Surrogate-model predictions for materials that may not exist (not simulated directly).

Task: estimate the ML-r²SCAN result for a neutral carbon vacancy (VC) in SrNb4SiC6 (P63/mmc) (C-rich).
Answer: formation energy E_f -0.3 eV

Task: estimate the ML-r2SCAN+rVV10 result for a neutral silver vacancy (VAg) in BaAg2S2 (I41/amd) (Ag-rich).
Answer: formation energy E_f 1.4 eV

Task: estimate the ML-r2SCAN+U result for a neutral oxygen vacancy (VO) in calcium selenate (CaSeO4) (I41/a) (O-rich).
Answer: formation energy E_f 1.5 eV

Q: What does ML-r²SCAN give for a neutral selenium vacancy (VSe) in ordered Mg0.5Zn0.5Se (Pmc21) (Se-rich)?
A: The formation energy E_f is 4.0 eV.

Task: estimate the ML-r²SCAN result for a neutral oxygen vacancy (VO) in Ba2GaWO6 (Fm-3m) (O-rich).
Answer: formation energy E_f 5.4 eV

Task: estimate the ML-r2SCAN+rVV10 result for a neutral sulfur vacancy (VS) in CaAc2S4 (I-42d) (S-rich).
Answer: formation energy E_f 5.0 eV

Task: estimate the ML-r²SCAN result for a neutral oxygen vacancy (VO) in beta-Dy2B4O9 (O-rich).
Answer: formation energy E_f 6.2 eV

Q: What does ML-r2SCAN+U give for a neutral O vacancy in MnVO2 (R-3m) (O-rich)?
A: The formation energy E_f is 5.5 eV.

Q: What does ML-r²SCAN give for a neutral selenium vacancy (VSe) in CuGa2Se4 (I-42m) (Se-rich)?
A: The formation energy E_f is 1.6 eV.

Q: What does ML-r²SCAN give for a neutral nitrogen vacancy (VN) in Y2TiInN (P4/mmm) (N-rich)?
A: The formation energy E_f is 4.6 eV.

Q: What does ML-r2SCAN+rVV10 give for a neutral Be vacancy in BeSe (Fm-3m) (Be-rich)?
A: The formation energy E_f is 0.7 eV.

Q: What does ML-r²SCAN give for a neutral gallium vacancy (VGa) in Mo3Ga2 (C2/m) (Ga-rich)?
A: The formation energy E_f is 1.8 eV.